Estimated by a model fitted to DFT

rhombohedral LaAlO3 [R-3c], Mo on La's site next to interstitial F
functional: ML-HSE06
remark: shallow levels aren't counted
transition level above valence band (-1/-2): 4.74 eV

β-Ga2O3 [C2/m], vacancy of Ga next to interstitial F
functional: estimated HSE06
remark: shallow levels aren't counted
transition level above valence band (-2/-4): 2.81 eV

corundum (Al₂O₃), Cd_{Al}-Zn_{Al} associate
functional: estimated HSE06
binding energy (positive if they attract) (Cd_Al(0) + Zn_Al(+1) → Cd_Al–Zn_Al(+1)): 0.28 eV

m-HfO₂, La_{Hf}-Oᵢ associate
functional: ML-estimated HSE06
remark: shallow levels aren't counted
transition level above valence band (+1/0): 1.22 eV

4H-SiC [P63mc], O on Si's site next to interstitial N
functional: ML-HSE06
binding energy (positive if they attract) (Fermi level at mid-gap): 2.88 eV

zinc-blende Si₀.₅Ge₀.₅, Cd_{Ge}-Sb_{Si} associate, an ordered alloy
functional: surrogate HSE06
remark: shallow levels aren't counted
transition level above valence band (0/-1): 0.19 eV

hexagonal La₂O₃ [P-3m1, #164], As_{La}-Crᵢ associate
functional: ML-HSE06
binding energy (positive if they attract) (As_La(+2) + Cr_i(+4) → As_La–Cr_i(+6)): 0.05 eV

GaP [F-43m], vanadium migration by the interstitial mechanism, zinc-blende, charge +3
functional: surrogate HSE06
migration barrier: 1.5 eV

wurtzite GaN [P6₃mc, #186], Mn_{Ga}-Cuᵢ associate
functional: ML-estimated HSE06
binding energy (positive if they attract) (between neutral defects): 2.65 eV

rutile GeO₂, Lu_{Ge}-Niᵢ associate
functional: ML-HSE06
remark: shallow levels aren't counted
transition level above valence band (+1/0): 2.34 eV

c-In₂O₃, Y_{In}-Oᵢ associate
functional: ML-predicted HSE06
remark: shallow levels aren't counted
transition level above valence band (0/-2): 2.44 eV

monoclinic ZrO₂ [P2₁/c, #14], complex formed by substitutional Na on the Zr site and a vanadium interstitial defect
functional: ML-predicted HSE06
binding energy (positive if they attract) (between neutral defects): 8.95 eV